Surrogate-model predictions

{"compound": "hexagonal TaB2(10-11) on an orthorhombic FeB(210) substrate", "method": "ML-estimated r2SCAN+rVV10", "interfacial work of separation [J/m²]": 3.03}